Estimated by a model fitted to DFT

The zinc-vacancy pair (ZnAl–VAl) in cubic AlAs was studied in ML-predicted HSE06 (remark: shallow levels aren't counted), where its transition level ε(−3/−4) measured from the VBM equals 1.98 eV.
The boron-tantalum pair (BSi–TaHf) in zircon-type HfSiO4 was studied in ML-predicted HSE06 (remark: shallow levels aren't counted), where its transition level ε(−1/−2) measured from the VBM equals 6.18 eV.
Within ML-HSE06, P on O's site next to interstitial O in β-Ga2O3 (C2/m) (remark: shallow levels aren't counted) is found to have a transition level ε(−1/−3) measured from the VBM of 3.92 eV.
Ga on Cu's site next to Sn on Cu's site in Cu2O (Pn-3m) was studied in surrogate HSE06 (remark: shallow levels aren't counted), where its transition level ε(+2/+1) measured from the VBM equals 0.68 eV.